Approximate values from a learned model for materials that may not exist:

We ran ML-r2SCAN+rVV10 on Ag₂HgSiTe₃S (#8) and found that its minimum lattice thermal conductivity κ_min is 0.353 W/m·K.

We ran ML-r2SCAN on cerium lanthanum boride (CeLaB₄) (#139) and found that its minimum Drude plasma frequency over polarization directions is 2.13 eV.

When intermetallic CaGa₄ZnSn₂ (#166) is calculated with ML-r2SCAN, the optical reflectivity R at 650 nm is 72.3 %.

We ran ML-r2SCAN on intermetallic In₂Cu₁₅Pt (#166) and found that its average volume per atom is 13.0 Å^3/atom.

When intermetallic Rh₃PtIn₄ (#139) is calculated with ML-r2SCAN, the average volume per atom is 16.7 Å^3/atom.

We ran ML-r2SCAN on intermetallic Zr₆TaIr₅ (#65) and found that its optical reflectivity R at 550 nm is 59.2 %.

We ran ML-r2SCAN on intermetallic Ti₂Pd₂Sn (#166) (remark: probably metallic, and in good metals electrons carry most of the heat) and found that its minimum lattice thermal conductivity κ_min is 0.746 W/m·K.

When strontium europium nickel oxide (SrEu₂NiO₅) (#71) is calculated with ML-r2SCAN+U, the optical reflectivity R at 550 nm is 10.8 %.

We ran ML-r2SCAN on barium neptunium tantalum oxide (Ba₃Np₂TaO₉) (#194) and found that its molecular-field ordering temperature is 221 K.

We ran ML-r2SCAN+U shifted to the HSE06 gap on Ni₂FeTi₃(AsO₄)₆ (#146) and found that its index of refraction along c at a wavelength of 589 nm is 1.90.

We ran ML-r2SCAN on yttrium palladium phosphide (YPd₅P₂) (#71) and found that its elastic constant C44 is 36.5 GPa.

We ran ML-r2SCAN on Na₁₀CdFe₄Ge₅S₂₀ (#121) and found that its cohesive energy of the solid is 3.64 eV per atom.

We ran ML-r2SCAN on potassium titanium phosphide (K₅TiP₃) (#14) and found that its gap to the next-higher conduction band is 0.02 eV.

We ran ML-r2SCAN on Sr₃HfSb₂P₂ (#156) and found that its SOC-corrected cohesive energy is 4.05 eV per atom.

When Ti3HfO8 (C222) is calculated with ML-r2SCAN, the estimated V(dE_g/dV) is -1.18 eV.

When Pr4In4O11F2 (C2/c) is calculated with ML-HSE06 (remark: 4f levels left out), the estimated smallest direct gap is 3.87 eV.

We ran ML-r2SCAN on niobium indium bismuth carbide (Nb₄InBiC₂) (#25) and found that its N(EF) including spin-orbit coupling is 0.431 per eV per atom.

We ran ML-r2SCAN+rVV10 on (P₃N₅H₅I₄)(P₂O₂NI₄) (#2) and found that its DOS effective mass m*_DOS (holes) is 3.77 m_e.

When intermetallic Ni₂Fe₂Rh (#164) is calculated with ML-r2SCAN, the elastic constant C33 is 349 GPa.

When the (010) surface of Na2MoO4 (Pbam) (from the bulk band edges) is calculated with ML-HSE06, the EA is 2.79 eV.

We ran ML-r2SCAN+rVV10 shifted to the HSE06 gap on C₂₁H₁₅NZn₂ (#2) and found that its direct-transition absorption onset at α = 10 × 10⁴ cm⁻¹ is 3.17 eV.

When rubidium silver iodide (RbAg₂I₃) (#63) is calculated with ML-r2SCAN, the r2SCAN band gap before spin-orbit correction is 2.64 eV.

We ran ML-r2SCAN+rVV10 on Sr₂Mg₂Sb₂O (#194) and found that its energy offset between the first and second valence bands is 0.001 eV.

We ran ML-r2SCAN on Sr₂CaMg₂Al₂Pt₂ (#160) and found that its interband contribution to ε2 at 3 eV is 4.90.

When intermetallic Ca₃FePd (#63) is calculated with ML-r2SCAN, the sound velocity vT (shear mode) is 2.18 km s⁻¹.

When Pt₁₄PTe₁₃ (#146) is calculated with ML-r2SCAN, the interband contribution to ε2 at 5 eV is 7.37.

We ran ML-r2SCAN on the (11-20) surface of Rb3(CO3)F (R-3c) (from the bulk band edges) and found that its EA is -0.66 eV.

When yttrium iron cobalt silicide (Y₂FeCo₃Si₄) (#21) is calculated with ML-r2SCAN, the optical reflectivity R at 450 nm is 40.4 %.

When K2MnS2 (Ibam) is calculated with ML-r2SCAN+rVV10, the phonon band centre is 162 cm⁻¹.

When KAgS (Cmcm) is calculated with ML-r2SCAN+rVV10, the effective hole mass along the crystallographic c axis is 0.90 m_e.

When nickel stannate (#148) is calculated with ML-r2SCAN+U, the vibrational Helmholtz free energy at 100 K is 66.2 meV/atom.

When barium tantalum oxide (Ba₃Ta₂O₈) (#15) (at a temperature of 300 K) is calculated with ML-r2SCAN, the phonon frequency below which 50% of the heat is carried is 37.2 cm⁻¹.